Estimates, from a fitted model

Columns: ML-estimated compression modulus [GPa]; ML-estimated thermal conductivity [W/(m K)]; ML-estimated Debye characteristic temperature [K]; ML-estimated enthalpy of formation ΔH_f [eV/atom]
Mo0.17W0.83B 353 39.8 567 -0.41
InCl3 13.4 1.69 166 -1.40
Mo2Si 245 19.6 540 -0.37
RhOs4 367 81 457 -0.02
LiLaCo2O5 135 3.92 450 -2.17
NaInCr4O8 179 5.2 519 -2.28
Al2.11O1.89 146 19.9 725 -2.76
CuGa2S4 60 3.14 306 -0.78
AlS 31.9 11.6 323 -1.22
FePtReRu 293 24.8 377 -0.09
CaYb2 (P21/m) 18.2 12.1 138 -0.09
Ni2Mo3C0.88N0.12 320 11.9 496 -0.14
FeNa2 15.8 32.4 201 0.20
BaTcO3 152 5.3 436 -2.46
BaSn2.68In0.32 35.1 7.1 178 -0.53
Ti5Bi5O17 (P21/c) 120 1.41 370 -2.37
CaLa7Al8O24 (Pm) 188 5.7 583 -3.69
In12Se 39.2 17.1 131 -0.11
TiSi2PbO7 101 1.96 471 -2.80
Dy2Al9Ni3 105 27.9 494 -0.58
RbMgBr3 18.4 0.72 167 -1.96
GeO 39.6 6.4 380 -1.41
Eu2NdBiO6 120 2.29 328 -3.00
Ni3Te (Cmcm) 124 16.5 265 -0.17
Pt0.03Ni2.97P 199 10.6 375 -0.52
La2Si4N6C 158 6.7 620 -1.38
ClBr 7.5 1.24 128 -0.12
PtP 186 19.7 266 -0.57
YGe2 76 14.3 282 -0.66
Rb0.99Cs0.01Cl 16.6 2.56 167 -2.25
SrCl1.95Br0.05 35.1 1.73 242 -2.87
Mn0.6Fe0.4B2 (P6/mmm) 189 28.9 811 -0.25